Q: What does ML-r²SCAN give for amorphous Tc71Ge29 oxide (remark: a learned potential made the glass)?
A: The E_form is -1.97 eV/atom.

Task: estimate the ML-HSE06 result for a Se-on-Zn antisite defect (Se(Zn)) in hexagonal ordered ZnTe0.25Se0.75 (P-62m) (remark: further charges may be stable).
Answer: ε(+/0) − Ev 0.19 eV